crystal; functional; remark; result
In0.25Ga0.75Sb/Al0.5625Ga0.4375As0.5Sb0.5 on GaSb(001); ML-HSE06 + spin-orbit coupling; this method failed a lab check; conduction band lineup (Al0.5625Ga0.4375As0.5Sb0.5 measured from In0.25Ga0.75Sb) 0.22 eV
InxGa1−xAs (x = 0.3125)/In0.8125Ga0.1875As0.75P0.25 heterojunction grown on InAs0.875P0.125(001); ML-HSE06 + spin-orbit coupling; this method failed a lab check; conduction band lineup (In0.8125Ga0.1875As0.75P0.25 measured from In0.3125Ga0.6875As) 0.03 eV
Zn0.375Cd0.625Se/Hg0.4375Zn0.25Mg0.3125S0.5Se0.5 on ZnTe(001); ML-HSE06 + spin-orbit coupling; this method failed a lab check; conduction band lineup (Hg0.4375Zn0.25Mg0.3125S0.5Se0.5 measured from Zn0.375Cd0.625Se) -0.23 eV
InP/GaAs1−xSbx (x = 0.8125) heterojunction grown on InP(110); ML-HSE06 + spin-orbit coupling; this method failed a lab check; conduction band lineup (GaAs0.1875Sb0.8125 measured from InP) 0.38 eV
In0.0625Ga0.9375As/InAs0.75Sb0.25 on InAs0.1875P0.8125(110); ML-HSE06 + spin-orbit coupling; this method failed a lab check; conduction band lineup (InAs0.75Sb0.25 measured from In0.0625Ga0.9375As) 0.05 eV
In0.5Al0.0625Ga0.4375As/Zn0.125Cd0.25Mg0.625Se heterojunction grown on Ge(110); ML-HSE06 + spin-orbit coupling; this method failed a lab check; conduction band lineup (Zn0.125Cd0.25Mg0.625Se measured from In0.5Al0.0625Ga0.4375As) 0.31 eV
InxAl1−xAs (x = 0.125)/InAs heterojunction grown on InP(001); ML-HSE06 + spin-orbit coupling; this method failed a lab check; conduction band lineup (InAs measured from In0.125Al0.875As) -0.90 eV
In0.25Al0.5Ga0.25N/AlxGa1−xN (x = 0.875) heterojunction grown on GaN(10−10); ML-HSE06 + spin-orbit coupling; this method failed a lab check; conduction band lineup (Al0.875Ga0.125N measured from In0.25Al0.5Ga0.25N) 1.11 eV
InAs0.5Sb0.5/In0.0625Al0.4375Ga0.5As0.25Sb0.75 on In0.25Al0.75Sb(001); ML-HSE06 + spin-orbit coupling; this method failed a lab check; conduction band lineup (In0.0625Al0.4375Ga0.5As0.25Sb0.75 measured from InAs0.5Sb0.5) 0.67 eV
Si1−xGex (x = 0.5625)/AlAs1−xPx (x = 0.3125) heterojunction grown on Si(001); ML-HSE06 + spin-orbit coupling; this method failed a lab check; conduction band lineup (AlAs0.6875P0.3125 measured from Si0.4375Ge0.5625) -0.15 eV
InxGa1−xAs (x = 0.1875)/In0.0625Al0.3125Ga0.625P heterojunction grown on In0.25Ga0.75As(001); ML-HSE06 + spin-orbit coupling; this method failed a lab check; conduction band lineup (In0.0625Al0.3125Ga0.625P measured from In0.1875Ga0.8125As) 0.26 eV
In0.625Al0.375As0.6875P0.3125/ZnSe heterojunction grown on InP(001); ML-HSE06 + spin-orbit coupling; this method failed a lab check; conduction band lineup (ZnSe measured from In0.625Al0.375As0.6875P0.3125) 0.07 eV
In0.4375Ga0.5625As0.375Sb0.625/Al0.3125Ga0.6875As0.5Sb0.5 heterojunction grown on InP(001); ML-HSE06 + spin-orbit coupling; this method failed a lab check; conduction band lineup (Al0.3125Ga0.6875As0.5Sb0.5 measured from In0.4375Ga0.5625As0.375Sb0.625) 0.38 eV
In0.125Al0.875As0.4375Sb0.5625/InP on In0.375Al0.625As(001); ML-HSE06 + spin-orbit coupling; this method failed a lab check; conduction band lineup (InP measured from In0.125Al0.875As0.4375Sb0.5625) -0.56 eV
InP/MgS0.125Se0.875 on In0.75Al0.25As(001); ML-HSE06 + spin-orbit coupling; this method failed a lab check; conduction band lineup (MgS0.125Se0.875 measured from InP) 0.86 eV
CdxMg1−xSe (x = 0.875)/Zn0.5625Mg0.4375S0.4375Te0.5625 heterojunction grown on In0.375Al0.625As(001); ML-HSE06 + spin-orbit coupling; this method failed a lab check; conduction band lineup (Zn0.5625Mg0.4375S0.4375Te0.5625 measured from Cd0.875Mg0.125Se) 1.15 eV